At the ML-r²SCAN level, monoclinic La₈RuAl₂ [No. 12] shows a bulk-to-shear modulus ratio of 2.44.

According to ML-r²SCAN, monoclinic BeSiN₂ [No. 14] has a bulk-to-shear modulus ratio of 1.36.

At the ML-r²SCAN level, rhombohedral ordered Sr₀.₅Ca₀.₅PtP [No. 148] shows a bulk-to-shear modulus ratio of 2.41.

According to ML-r²SCAN, Ti7Al2VNiN6 [P4/mmm] has a bulk-to-shear modulus ratio of 1.49.

According to ML-r²SCAN, cubic Zr₃CoGa₂C [No. 227] has a bulk-to-shear modulus ratio of 1.54.

At the ML-r²SCAN level, orthorhombic ZrV₂Mo₃B₄ [No. 38] shows a bulk-to-shear modulus ratio of 1.46.

At the ML-r²SCAN level, rhombohedral Sr₄Hf₂Zn₂IrPd [No. 166] shows a bulk-to-shear modulus ratio of 2.17.

At the ML-r²SCAN level, trigonal Au₂InTe₆ [No. 162] shows a bulk-to-shear modulus ratio of 2.50.

At the ML-r2SCAN+U level, tetragonal Cd₂NiF₆ [No. 136] shows a bulk-to-shear modulus ratio of 3.79.

At the ML-r²SCAN level, monoclinic HfZn₈GaCoAu [No. 6] shows a bulk-to-shear modulus ratio of 2.68.

At the ML-r2SCAN+U level, triclinic ZnCuPt₂O₆ [No. 2] shows a bulk-to-shear modulus ratio of 3.09.

At the ML-r²SCAN level, VWAs2 [Imm2] shows a bulk-to-shear modulus ratio of 1.57.

At the ML-r²SCAN level, tetragonal CaPdSiN [No. 129] shows a bulk-to-shear modulus ratio of 2.16.

According to ML-r²SCAN, orthorhombic SrYZn₆ [No. 38] has a bulk-to-shear modulus ratio of 2.65.

At the ML-r²SCAN level, TiPd2B2 [Cmme] shows a bulk-to-shear modulus ratio of 2.36.

At the ML-r²SCAN level, La2Pt2Cu3 [C2/m] shows a bulk-to-shear modulus ratio of 3.68.

According to ML-r²SCAN, DySbS [P-42c] has a bulk-to-shear modulus ratio of 1.69.

At the ML-r²SCAN level, monoclinic SrLa₃SbSe₄ [No. 12] shows a bulk-to-shear modulus ratio of 1.78.

At the ML-r²SCAN level, monoclinic La₆Zr₆Sc₃AlZn₉ [No. 6] shows a bulk-to-shear modulus ratio of 2.08.

According to ML-r²SCAN, tetragonal HfPd₆Sn [No. 123] has a bulk-to-shear modulus ratio of 2.38.

At the ML-r²SCAN level, La2ScPtAu2Ga3 [Amm2] shows a bulk-to-shear modulus ratio of 2.80.

At the ML-r2SCAN+rVV10 level, CaBi3Te4 [I4/mmm] shows a bulk-to-shear modulus ratio of 4.20.

According to ML-r²SCAN, hexagonal Sr₅Ti₂NO₆ [No. 187] has a bulk-to-shear modulus ratio of 1.84.

At the ML-r2SCAN+rVV10 level, orthorhombic Fr₂Te₂ [No. 55] shows a bulk-to-shear modulus ratio of 1.88.

At the ML-r²SCAN level, tetragonal Pt₂AgZn [No. 123] shows a bulk-to-shear modulus ratio of 3.24.

At the ML-r²SCAN level, tetragonal CsNi₂P₄Pd₄ [No. 99] shows a bulk-to-shear modulus ratio of 2.47.

According to ML-r²SCAN, triclinic GeBPO₅ [No. 1] has a bulk-to-shear modulus ratio of 1.178.

According to ML-r²SCAN, orthorhombic ScCo₂B₄ [No. 71] has a bulk-to-shear modulus ratio of 1.32.

At the ML-r²SCAN level, LaNi5S8 [F-43m] shows a bulk-to-shear modulus ratio of 3.15.

According to ML-r²SCAN, monoclinic MgAg₄In [No. 12] has a bulk-to-shear modulus ratio of 4.02.

At the ML-r²SCAN level, monoclinic ordered Sc₃AsTe₀.₅S₁.₅ [No. 12] shows a bulk-to-shear modulus ratio of 1.55.

At the ML-r²SCAN level, orthorhombic Lu₂Ga₄Cu₁₃ [No. 26] shows a bulk-to-shear modulus ratio of 2.62.